Machine-learning estimates, not calculations

Compound & Theory & Remark & Result \\
\hline
C2/c ZnSiO3(110) on Fm-3m SrTe(100) & estimated r²SCAN+rVV10 & - & ideal work of separation (W_sep) 0.93 J/m2 \\
Ce(111) on top of Pb-terminated PbTiO3(100) & estimated r²SCAN+rVV10 & this method failed a lab check: a work of adhesion's change between two substrates & separation work 1.41 J/m2 \\
Hf(0001) deposited on PtSi(100) & estimated r²SCAN+rVV10 & - & ideal work of separation (W_sep) 4.19 J/m2 \\
FeB(210) deposited on Cu3TaSe4(100) & estimated r²SCAN+rVV10 & this method failed a lab check: work of separation & ideal work of separation (W_sep) 1.02 J/m2 \\
FeAl3Si2(100) deposited on Pd2Ge(11-21) & estimated r²SCAN+rVV10 & - & ideal work of separation (W_sep) 2.49 J/m2 \\
Fm-3m HgPo(100) on P63/mmc Ru(0001) & estimated r²SCAN+rVV10 & - & ideal work of separation (W_sep) 2.45 J/m2 \\
PbTe(100) deposited on rhombohedral MoS2(0001) & estimated r²SCAN+rVV10 & - & ideal work of separation (W_sep) 0.35 J/m2 \\
HfMo2(110) deposited on CdTe(110) & estimated r²SCAN+rVV10 & this method failed a lab check: work of separation & ideal work of separation (W_sep) 2.19 J/m2 \\